# Surrogate-model predictions (not first-principles results)

When a Sr-on-Ge antisite defect in GeN2Sr (C2/c, monoclinic) is calculated with ML-HSE (remark: further charges may be stable), the (0/+) CTL above the VBM is 1.02 eV.
When TiAl(101) on CaCO3(10−14) (calcite structure) is calculated with ML-r²SCAN+rVV10 with HSE06 band edges, the Φ_Bn is 2.72 eV.
When C4O16RuSn3 (I-4, tetragonal) is calculated with ML-HSE, the predicted electronic band gap is 2.08 eV.
When Ca2InS5Y (C2/c, monoclinic) is calculated with ML-r²SCAN, the shear modulus of elasticity is 25.9 GPa.
When an I interstitial in andalusite (Al2O5Si) (in the growth regime where the defect forms most readily) is calculated with ML-r²SCAN with HSE06 band edges (remark: further charges may be stable), the formation energy ΔE_f with the Fermi level at the center of the bandgap is 4.00 eV.
When the CaF2(110)/Bi(0001) interface is calculated with ML-r²SCAN+rVV10 with HSE06 band edges, the Φ_Bn is 4.99 eV.
We ran ML-r²SCAN on Dy6Ga3Sn7 (P21212) and found that its shear modulus of elasticity is 43.0 GPa.
When a N vacancy defect in Mg4N4Sn (P-1, triclinic) is calculated with an ML model of the study of a defect (r²SCAN, against HSE06's band edges) (remark: further charges may be stable), the ΔE_f of the defect at midgap under optimal growth conditions for its formation is 0.58 eV.
When Sc2NbZn6 (P6/mmm) is calculated with ML-r²SCAN, the shear modulus of elasticity is 70 GPa.
We ran ML-r²SCAN on the (01-15) facet of Al4NiZn (R-3m, rhombohedral) and found that its E_vac − E_F is 4.32 eV.
We ran ML-r²SCAN on the (111) facet of Cu2V3W5 (P4/nmm, tetragonal) and found that its E_vac − E_F is 4.40 eV.
We ran ML-r²SCAN on the (10-12) facet of AsN2Sc3 (P63/mmc, hexagonal) and found that its E_vac − E_F is 3.18 eV.
When amorphous Te66Al29Y5 oxide is calculated with an ML model of a learned potential, the ρ_mass is 4.28 g/cm³.
We ran ML-HSE06 + spin-orbit coupling on AlSb/Hg0.3125Cd0.6875S0.375Se0.625 on GaP(110) (remark: this method failed a lab check) and found that its CBO (Hg0.3125Cd0.6875S0.375Se0.625 − AlSb) is -0.48 eV.
We ran ML-r²SCAN on Mg3Co3Ge (R-3m) and found that its incompressibility is 90 GPa.
We ran ML-r²SCAN on CdSnSr (C2/m, monoclinic) and found that its resistivity ρ at 300 K is 65 micro-ohm cm.